Estimates, from a fitted model

ML-estimated volume per atom [Å³]
Cu2C12S2O11F10: 13.50
Lu3Ba2Si7 (P-62m): 22.6
Ni3RbTe3: 24.2
H4I4O4Pb3Sr4: 22.9
Sc12YAs6 (R-3m): 20.7
CrH38Mo6O40Sc: 10.23
V5Na2N8O9: 13.21
Ba3B6Rh8 (Fmmm): 14.97
In5Ge3: 24.2
Cr7Mn3Sc3Si5: 13.86
Sn2MnNa2Se6: 28.0
V3P2H8O8: 9.83
MnCsO7P2 (P2_1/c): 14.90
GaScZnTe4: 29.5
SrH2C6SO4: 12.13
Li6La5As4P3: 21.9
WBaSe2O8: 15.15
Co5HC7BrO: 12.29
GaH3NCl3: 17.68
HP3Sr5: 26.6
Ca3Cu2Co3Se8O26: 13.64
FeH4C6CuY2Br2: 14.34
ClF5: 14.99
ClO3: 15.25
AlAs2CsH2O8: 13.86
ScK4Ge2Sb3O15: 14.51
GaH5La5NBr3: 20.5
ZnEu2Ba2GeO8: 15.05
AuCrCl6C4N2F5: 19.48
Bi3CuNi5: 16.23
SnErCsSe4 (P2_12_12_1): 32.2
RhAg2: 15.81